Surrogate-model predictions

[ML-estimated r²SCAN+rVV10] ThNi2(10-10)/Pt5Se4(001): work of separation (WoS) = 2.71 J m⁻²
[ML-estimated r²SCAN+rVV10] SrSn(010)/VH2(111): work of separation (WoS) = 0.91 J m⁻²
[ML-estimated r²SCAN+rVV10] VSi2(11−21) (C40 type)–Ba(110) interface (remark: this method has passed no lab check, and failed one on pairs that react): interfacial cleavage energy = 1.74 J m⁻²
[ML-estimated r²SCAN+rVV10] P63/mmc Be(10-10) on I-42d SiO2(110) (remark: this method failed a lab check: work of separation): work of separation (WoS) = 1.89 J m⁻²
[ML-estimated r²SCAN+rVV10] WC(10-10)/SrNbO3(101): work of separation (WoS) = 3.26 J m⁻²
[ML-estimated r²SCAN+rVV10] VB(010)/MgSiAs2(101) (remark: this method failed a lab check: work of separation): work of separation (WoS) = 2.89 J m⁻²
[ML-estimated r²SCAN+rVV10] SrHfO3(001) (orthorhombic perovskite type)–Ba(110) interface (remark: this method failed a lab check: a work of adhesion's change between two substrates): interfacial cleavage energy = 0.9 J m⁻²
[ML-estimated r²SCAN+rVV10] Cr3C2(100)/LaMg2(100): work of separation (WoS) = 2.67 J m⁻²
[ML-estimated r²SCAN+rVV10] Fm-3m DyH2(111) on Cmcm CaPtO3(010) (remark: this method failed a lab check: work of separation): work of separation (WoS) = 4.17 J m⁻²
[ML-estimated r²SCAN+rVV10] Pt2Si(100)/Ni3S2(10-11): work of separation (WoS) = 1.84 J m⁻²
[ML-estimated r²SCAN+rVV10] Fd-3m Bi2Ru2O7(100) on Fm-3m HfN(100): work of separation (WoS) = 2.87 J m⁻²
[ML-estimated r²SCAN+rVV10] Ir3Ge7(100)/Cd(10-11): work of separation (WoS) = 1.49 J m⁻²
[ML-estimated r²SCAN+rVV10] LiPb(11-20)/TmAu(110): work of separation (WoS) = 1.73 J m⁻²
[ML-estimated r²SCAN+rVV10] R-3c LaCuO3(10-14) on Pnma YScO3(001) (remark: this method failed a lab check: work of separation): work of separation (WoS) = 2.9 J m⁻²
[ML-estimated r²SCAN+rVV10] LaGa2(0001)/ZrIr3(111): work of separation (WoS) = 3.68 J m⁻²
[ML-estimated r²SCAN+rVV10] SrCN2(01-12)/YTaO4(001): work of separation (WoS) = 1.09 J m⁻²